As on Ge's site in TiPtGe [F-43m] was studied in ML-HSE06 (remark: further charges may be stable), where its transition level below conduction band (+1/0) equals 0.08 eV.